Within ML-r2SCAN+U and HSE06, GaO6Sr2W in P21/c is found to have an electronic permittivity of 4.49. Ca4HfS12Zr3 in P-1 was studied in ML-r²SCAN, where its electronic permittivity by r2SCAN equals 7.20. Within ML-r²SCAN, BBiS4Sn in P21 is found to have an electronic permittivity by r2SCAN of 7.60. Within ML-PBEsol+U, Ca2Nb3V2O12 in C2/c is found to have an electronic permittivity of 8.7.